ML estimates for possibly hypothetical materials

We ran ML-hybrid DFT (HSE06) on the (10-2) BiScSe3 surface (P21/m, monoclinic) (from the bulk band edges) and found that its ionization potential is 5.78 eV.

When the (010) PO2H surface (P212121, orthorhombic) (from the bulk band edges) is calculated with ML-hybrid DFT (HSE06), the ionization potential is 8.66 eV.

When the (001) Ag2CuO2 surface (C2/m, monoclinic) (from the bulk band edges) is calculated with ML-DFT (r2SCAN), the ionization potential is 4.90 eV.

We ran ML-DFT (r2SCAN) on the (111) SrGaAlSe4 surface (P4/nbm, tetragonal) (from the bulk band edges) and found that its ionization potential is 6.02 eV.

When the (10-10) Ba3La2MgPdS4O4 surface (P63/mmc, hexagonal) (from the bulk band edges) is calculated with ML-DFT (r2SCAN), the ionization potential is 3.92 eV.

We ran ML-DFT (r2SCAN) on the (010) Ho3GaS6 surface (Cmc21, orthorhombic) (from the bulk band edges) (remark: 4f levels left out) and found that its ionization potential is 7.19 eV.

We ran ML-DFT (r2SCAN) on the (01-12) CaZn2P2 surface (P-3m1, trigonal) (from the bulk band edges) and found that its ionization potential is 4.08 eV.

We ran ML-hybrid DFT (HSE06) on the (11-20) ZnMnSe2 surface (P3m1, trigonal) (from the bulk band edges) and found that its ionization potential is 6.30 eV.

When the (111) Hf2TiS6 surface (C2/m, monoclinic) (from the bulk band edges) is calculated with ML-r2SCAN+rVV10, the ionization potential is 6.14 eV.

When the (100) Tm2GeO5 surface (P21/c, monoclinic) (from the bulk band edges) is calculated with ML-hybrid DFT (HSE06) (remark: 4f levels left out), the ionization potential is 7.25 eV.

When the (001) Cu2BeTiS4 surface (I-42m, tetragonal) (from the bulk band edges) is calculated with ML-hybrid DFT (HSE06), the ionization potential is 5.68 eV.

When the (110) surface of ScF3 (Pm-3m) (from the bulk band edges) is calculated with ML-hybrid DFT (HSE06), the ionization potential is 12.06 eV.

We ran ML-r2SCAN+U on the (201) Ni5SiO4(BO3)2 surface (Pnma, orthorhombic) (from the bulk band edges) and found that its ionization potential is 6.07 eV.

When the (101) BiAsTe3 surface (Pnma, orthorhombic) (from the bulk band edges) is calculated with ML-DFT (r2SCAN), the ionization potential is 5.04 eV.

When the (111) surface of ZnHfF6 (Fm-3m) (from the bulk band edges) is calculated with ML-hybrid DFT (HSE06), the ionization potential is 11.43 eV.

We ran ML-r2SCAN+rVV10 on the (001) surface of Cd3BeTe4 (I-42m) (from the bulk band edges) and found that its ionization potential is 5.20 eV.

When the (10-1) Ca3Ga2P4 surface (C2/c, monoclinic) (from the bulk band edges) is calculated with ML-hybrid DFT (HSE06), the ionization potential is 4.02 eV.

We ran ML-hybrid DFT (HSE06) on the (110) surface of V2SiS4 (Fd-3m) (from the bulk band edges) and found that its ionization potential is 5.72 eV.

When the (011) dimagnesium diphosphate surface (C2/c, monoclinic) (from the bulk band edges) is calculated with ML-DFT (r2SCAN), the ionization potential is 8.63 eV.

When the (11-20) Al15BN16 surface (P3m1, trigonal) (from the bulk band edges) is calculated with ML-DFT (r2SCAN), the ionization potential is 5.85 eV.

When the (112) Sr3Al2O5Te surface (P4/mmm, tetragonal) (from the bulk band edges) is calculated with ML-DFT (r2SCAN), the ionization potential is 3.17 eV.

We ran ML-DFT (r2SCAN) on the (101) AgCd2InSe4 surface (I-42m, tetragonal) (from the bulk band edges) and found that its ionization potential is 5.76 eV.

We ran ML-hybrid DFT (HSE06) on the (101) barium dichromate surface (P-1, triclinic) (from the bulk band edges) and found that its ionization potential is 8.88 eV.

We ran ML-hybrid DFT (HSE06) on the (111) surface of SrPtAs2O5 (C2/c) (from the bulk band edges) and found that its ionization potential is 5.87 eV.